Compound & Space group & Case & Theory & Result \\
\hline
Mg2ZnO3 & R3m & temperature: 300 & ML-r2SCAN meta-GGA & isotopically pure average lattice thermal conductivity at 300 K (r2SCAN, BTE) 40 W/mK \\
Ba3Al2N4 & Pnna & temperature: 300 K & ML-r2SCAN meta-GGA & isotopically pure lattice thermal conductivity 2.90 W/mK \\
ScInN2 & F-43m & temperature: 300 & ML-r2SCAN+rVV10 & isotopically pure average lattice thermal conductivity at 300 K (r2SCAN, BTE) 59 W/mK \\
NdSmFeCoO6 & C2 & at 300 K & ML-r2SCAN+U & isotopically pure lattice thermal conductivity 4.9 W/mK \\
La3O3Se & R-3 & temperature: 300 K & ML-r2SCAN meta-GGA & isotopically pure lattice thermal conductivity 7.3 W/mK \\
LiH2AsO3 & Pna2_1 & temperature: 300 K & ML-r2SCAN meta-GGA & isotopically pure lattice thermal conductivity 1.94 W/mK \\
Dy2ZnS4 & Pnma & temperature: 300 K & ML-r2SCAN meta-GGA & isotopically pure lattice thermal conductivity 3.8 W/mK \\
Mg3(PO4)2 & R-3m & temperature: 300 K & ML-r2SCAN meta-GGA & isotopically pure lattice thermal conductivity 9.3 W/mK \\
Pb6Bi2Se2S7 & R-3m & temperature: 300 & ML-r2SCAN+rVV10 & isotopically pure average lattice thermal conductivity at 300 K (r2SCAN, BTE) 1.01 W/mK \\
FeAsSe & Cm & - & ML-r2SCAN+rVV10 & isotopically pure average lattice thermal conductivity at 300 K (r2SCAN, BTE) 25.9 W/mK \\
CaMnSi2S6 & C2/c & temperature: 300 K & ML-r2SCAN meta-GGA & isotopically pure lattice thermal conductivity 1.84 W/mK \\
Sr3YRhO6 & R-3c & temperature: 300 K & ML-r2SCAN meta-GGA & isotopically pure lattice thermal conductivity 5.7 W/mK \\
MgPtTeO6 & P6_322 & temperature: 300 K & ML-r2SCAN meta-GGA & isotopically pure lattice thermal conductivity 17.0 W/mK \\
Pb3Ir2Ge3O12 & I4_1/a & temperature: 300 K & ML-r2SCAN+U & isotopically pure lattice thermal conductivity 1.26 W/mK \\
HgP2 & P2_1/c & temperature: 300 K & ML-r2SCAN meta-GGA & isotopically pure lattice thermal conductivity 1.30 W/mK \\
AgZn(SO4)2 & C2/m & temperature: 300 K & ML-r2SCAN+U & isotopically pure lattice thermal conductivity 2.11 W/mK \\
Ba4SiP4 & P-43n & temperature: 300 K & ML-r2SCAN+rVV10 & isotopically pure lattice thermal conductivity 2.22 W/mK \\
Cs15Ce4Pu2Ni3S36 & C2 & temperature: 300 & ML-r2SCAN+rVV10 & isotopically pure average lattice thermal conductivity at 300 K (r2SCAN, BTE) 0.56 W/mK \\
Ba4SiAs4 & P-43n & - & ML-r2SCAN+rVV10 & isotopically pure average lattice thermal conductivity at 300 K (r2SCAN, BTE) 1.51 W/mK \\
Pd(TeO4)2 & Cm & temperature: 300 K & ML-r2SCAN+rVV10 & isotopically pure lattice thermal conductivity 17.6 W/mK \\
SrSc2Te4 & Cmcm & at 300 K & ML-r2SCAN+rVV10 & isotopically pure lattice thermal conductivity 1.57 W/mK \\
Sn3TeSe8 & R-3m & temperature: 300 K & ML-r2SCAN+rVV10 & isotopically pure lattice thermal conductivity 4.6 W/mK \\
Pb2Si15O32 & P1 & temperature: 300 K & ML-r2SCAN meta-GGA & isotopically pure lattice thermal conductivity 1.29 W/mK \\
Sr2BiAmO6 & P2_1/c & temperature: 300 K & ML-r2SCAN meta-GGA & isotopically pure lattice thermal conductivity 2.10 W/mK \\
Zn2Cd3TeS4 & I-4m2 & - & ML-r2SCAN+rVV10 & isotopically pure average lattice thermal conductivity at 300 K (r2SCAN, BTE) 4.3 W/mK \\
Cd2GaCr3O8 & R-3m & temperature: 300 K & ML-r2SCAN meta-GGA & isotopically pure lattice thermal conductivity 18.5 W/mK \\
alpha-La2S3 & - & temperature: 300 K & ML-r2SCAN meta-GGA & isotopically pure lattice thermal conductivity 2.58 W/mK \\
BaGa6Fe2Se11 & I4/m & temperature: 300 K & ML-r2SCAN meta-GGA & isotopically pure lattice thermal conductivity 1.21 W/mK \\
Cs2ZnF4 & I4/mmm & temperature: 300 & ML-r2SCAN meta-GGA & isotopically pure average lattice thermal conductivity at 300 K (r2SCAN, BTE) 1.78 W/mK \\
Se3Te & P3_121 & temperature: 300 & ML-r2SCAN+rVV10 & isotopically pure average lattice thermal conductivity at 300 K (r2SCAN, BTE) 1.35 W/mK \\
Be4BPS4 & R3m & temperature: 300 K & ML-r2SCAN+rVV10 & isotopically pure lattice thermal conductivity 131 W/mK \\
Pt(SO4)2 & C2/m & temperature: 300 K & ML-r2SCAN+rVV10 & isotopically pure lattice thermal conductivity 4.8 W/mK \\